Estimated by a model fitted to DFT

## Fm-3m K2Se(111) on Pn-3m SiC2N4(111)
estimated r2SCAN+rVV10 results
work of separation: 1 J/m²

## rhombohedral LaSb5O12 (10-14) on tetragonal ZrO2 (100)
estimated r2SCAN+rVV10 results
work of separation: 1.5 J/m²

## rhombohedral PdCoO2 (0001) on tetragonal Hf3Ge2 (110)
estimated r2SCAN+rVV10 results
work of separation: 5.4 J/m²

## tetragonal TiAl3 (001) on monoclinic TaTe2 (20-1)
estimated r2SCAN+rVV10 results
work of separation: 1.3 J/m²

## hexagonal YB2 (11-20) on hexagonal Sc5Ge3 (10-10)
estimated r2SCAN+rVV10 results
work of separation: 2.8 J/m²

## Pnma YScO3(001) on R-3m Ba3V2O8(01-12)
estimated r2SCAN+rVV10 results
work of separation: 1.5 J/m²

## C2/m TaTe2(20-1) on Fm-3m ZrC(100)
estimated r2SCAN+rVV10 results
work of separation: 0.8 J/m²

## V (110) on top of rhenium trioxide-type ReO3 (110)
estimated r2SCAN+rVV10 results
remark: this method has passed no lab check, and failed one on pairs that react
work of separation: 3.8 J/m²

## P6222 NbGe2(0001) on Fdd2 PtF4(100)
estimated r2SCAN+rVV10 results
remark: this method failed a lab check: work of separation
work of separation: 2.8 J/m²

## Pbcn W2C(010) on R-3c Ga2O3(10-11)
estimated r2SCAN+rVV10 results
remark: this method failed a lab check: work of separation
work of separation: 3.2 J/m²

## hexagonal LiPd (10-10) on tetragonal CuBSe2 (101)
estimated r2SCAN+rVV10 results
remark: this method failed a lab check: work of separation
work of separation: 1.8 J/m²

## cubic Mo3Ga (111) on hexagonal Nb3Se4 (11-20)
estimated r2SCAN+rVV10 results
work of separation: 2.2 J/m²

## hexagonal TaB2 (10-11) on L21 Co2FeAl (100)
estimated r2SCAN+rVV10 results
work of separation: 4.6 J/m²

## P4/mmm PdHg(110) on P21/c As2S3(010)
estimated r2SCAN+rVV10 results
remark: this method failed a lab check: work of separation
work of separation: 0.6 J/m²

## cubic Ir (100) on tetragonal AgAlSe2 (101)
estimated r2SCAN+rVV10 results
remark: this method failed a lab check: work of separation
work of separation: 2.4 J/m²

## cubic KZnF3 (100) on cubic LiCl (100)
estimated r2SCAN+rVV10 results
work of separation: 0.5 J/m²

## Fm-3m Co2MnAl(111) on P63/mcm Hf5Si3(0001)
estimated r2SCAN+rVV10 results
work of separation: 4.3 J/m²

## pyrochlore Bi2Ru2O7 (111) on trigonal La2O2S (0001)
estimated r2SCAN+rVV10 results
remark: this method failed a lab check: work of separation
work of separation: 1 J/m²

## hexagonal Ta4AlC3 (0001) on tetragonal NbPd3 (101)
estimated r2SCAN+rVV10 results
work of separation: 4.5 J/m²

## cubic SrTl (100) on orthorhombic PbZrO3 (001)
estimated r2SCAN+rVV10 results
remark: this method failed a lab check: work of separation
work of separation: 2 J/m²

## trigonal MgI2 (01-11) on orthorhombic BaBr2 (001)
estimated r2SCAN+rVV10 results
work of separation: 0.3 J/m²

## WC-type ZrTe (11-20) on tetragonal V5Si3 (100)
estimated r2SCAN+rVV10 results
work of separation: 2.6 J/m²

## AlB2-type YbSi2 (10-11) on trigonal SiO2 (10-10)
estimated r2SCAN+rVV10 results
remark: this method failed a lab check: work of separation
work of separation: 2.4 J/m²

## orthorhombic TiSi (001) on tetragonal RbN3 (100)
estimated r2SCAN+rVV10 results
remark: this method failed a lab check: work of separation
work of separation: 1.1 J/m²